ML estimates (not first-principles results)

[ML-r2SCAN, quasi-harmonic to first order] SnNiLa in P-62m, no. 189: α_V/3 at 300 K (r2SCAN) = 13.6 ×10⁻⁶ K⁻¹
[ML-r²SCAN] Mn2Re3N5 in I-43d: mean linear CTE at 300 K = 4.7 ×10⁻⁶ K⁻¹
[ML-r2SCAN, quasi-harmonic to first order] Tc3Ta in P4/nmm, no. 129: α_V/3 at 300 K (r2SCAN) = 5.9 ×10⁻⁶ K⁻¹
[ML-r2SCAN, quasi-harmonic to first order] Cu8Rh in I4/mmm, no. 139: α_V/3 at 300 K (r2SCAN) = 13.8 ×10⁻⁶ K⁻¹
[ML-r2SCAN, quasi-harmonic to first order] SnZn8Ge7B16O48 in R-3, no. 148: α_V/3 at 300 K (r2SCAN) = 5.0 ×10⁻⁶ K⁻¹
[ML-r2SCAN, quasi-harmonic to first order] Sr8K7Si9 in R-3m, no. 166: α_V/3 at 300 K (r2SCAN) = 20.2 ×10⁻⁶ K⁻¹
[ML-r²SCAN] Ir4BaGe12 in Im-3, no. 204: mean linear CTE at 300 K = 9.5 ×10⁻⁶ K⁻¹
[ML-r2SCAN, quasi-harmonic to first order] Ti3HfN4 in Cmmm, no. 65: α_V/3 at 300 K (r2SCAN) = 7.4 ×10⁻⁶ K⁻¹
[ML-r2SCAN, quasi-harmonic to first order] La3NiPd2 in P21/m: α_V/3 at 300 K (r2SCAN) = 11.5 ×10⁻⁶ K⁻¹
[ML-r2SCAN+rVV10] MoSnS5 in P-3m1, no. 164: mean linear CTE at 300 K = 11.8 ×10⁻⁶ K⁻¹
[ML-r2SCAN, quasi-harmonic to first order] Pr in Fm-3m: α_V/3 at 300 K (r2SCAN) = 10.1 ×10⁻⁶ K⁻¹
[ML-r2SCAN, quasi-harmonic to first order] NiPd4Cu3 in P4/mmm: α_V/3 at 300 K (r2SCAN) = 13.5 ×10⁻⁶ K⁻¹